Machine-learning estimates, not calculations

We ran estimated r²SCAN+rVV10 on Co2MnGe(110) (Fm-3m)/LaTaO4(100) (P21/c) (remark: this method failed a lab check: work of separation) and found that its interfacial work of separation is 1.31 J m-2.
We ran estimated r²SCAN+rVV10 on Ca(111) on Nb-ended Nb2AlC(0001) (211 MAX structure) (remark: this method has passed no lab check, and failed one on pairs that react) and found that its interfacial work of separation is 2.31 J m-2.
When BaPd(010) (Cmcm)/LuMg(111) (Pm-3m) is calculated with estimated r²SCAN+rVV10, the interfacial work of separation is 1.56 J m-2.
We ran estimated r²SCAN+rVV10 on Fm-3m K2O(110) on Fm-3m KBr(110) and found that its interfacial work of separation is 0.72 J m-2.
When Fm-3m Cs2TeCl6(110) on Fm-3m Cs2PbCl6(110) is calculated with estimated r²SCAN+rVV10, the interfacial work of separation is 0.3 J m-2.
We ran estimated r²SCAN+rVV10 on YPt2(111) (Fd-3m)/BaPd(010) (Cmcm) and found that its interfacial work of separation is 1.98 J m-2.
We ran estimated r²SCAN+rVV10 on MoTe2(001) (P21/m)/Tm2O2S(01-11) (P-3m1) (remark: this method failed a lab check: work of separation) and found that its interfacial work of separation is 0.32 J m-2.
We ran estimated r²SCAN+rVV10 on P-3m1 Ni2In3(10-10) on I41/amd Mo2N(100) and found that its interfacial work of separation is 2.64 J m-2.
We ran estimated r²SCAN+rVV10 on P-3m1 SrZn2As2(10-11) on Pm-3m BaSnO3(100) and found that its interfacial work of separation is 1.59 J m-2.
We ran estimated r²SCAN+rVV10 on LaRh(001) (Cmcm)/Y2C3(100) (I-43d) and found that its interfacial work of separation is 2.14 J m-2.
When Ge(100) (Fd-3m)/InGaSb2(001) (P-4m2) [zincblende (100)] is calculated with estimated r²SCAN+rVV10, the interfacial work of separation is 1.35 J m-2.
We ran estimated r²SCAN+rVV10 on YPd3(100) (Pm-3m)/Al5C3N(0001) (P63/mmc) (remark: this method failed a lab check: work of separation) and found that its interfacial work of separation is 2.31 J m-2.
When Ni3C(01-12) (R-3c)/Ir3Si(101) (I4/mcm) is calculated with estimated r²SCAN+rVV10, the interfacial work of separation is 4.44 J m-2.
We ran estimated r²SCAN+rVV10 on Cu(110) (Fm-3m)/Sr3SiO(001) (Pnma) (remark: this method failed a lab check: work of separation) and found that its interfacial work of separation is 1.52 J m-2.
When Pnma Pt2Ge3(100) on P-62m CaAgP(0001) is calculated with estimated r²SCAN+rVV10 (remark: this method failed a lab check: work of separation), the interfacial work of separation is 1.58 J m-2.
When Sc5Si3(0001) (P63/mcm)/Fe(111) (Im-3m) is calculated with estimated r²SCAN+rVV10, the interfacial work of separation is 3.65 J m-2.
When Pnma NiGe(011) on Pm-3m CuAu3(100) is calculated with estimated r²SCAN+rVV10, the interfacial work of separation is 2.49 J m-2.
When P63/mcm Zr5Al3C(0001) on P63/mmc WS2(0001) is calculated with estimated r²SCAN+rVV10 (remark: this method failed a lab check: work of separation), the interfacial work of separation is 1.19 J m-2.
When Tl(0001) on ZnGa2O4(001) (spinel structure) is calculated with estimated r²SCAN+rVV10 (remark: this method failed a lab check: a work of adhesion's change between two substrates), the interfacial work of separation is 0.85 J m-2.
We ran estimated r²SCAN+rVV10 on the Ga(010)–KMgF3(110) interface (remark: this method failed a lab check: a work of adhesion's change between two substrates) and found that its interfacial work of separation is 0.34 J m-2.
When MnAl(001) (P4/mmm)/SnO(001) (P4/nmm) is calculated with estimated r²SCAN+rVV10 (remark: this method failed a lab check: work of separation), the interfacial work of separation is 1.47 J m-2.
We ran estimated r²SCAN+rVV10 on MgB7(010) (Imma)/BaSnO3(110) (Pm-3m) and found that its interfacial work of separation is 3.32 J m-2.
We ran estimated r²SCAN+rVV10 on ScGe(001) (Cmcm)/CaZn2P2(10-11) (P-3m1) (remark: this method failed a lab check: work of separation) and found that its interfacial work of separation is 1.13 J m-2.
We ran estimated r²SCAN+rVV10 on Nb(110) on Y2SiO5(−111) (X2 oxyorthosilicate structure) (remark: this method failed a lab check: a work of adhesion's change between two substrates) and found that its interfacial work of separation is 1.5 J m-2.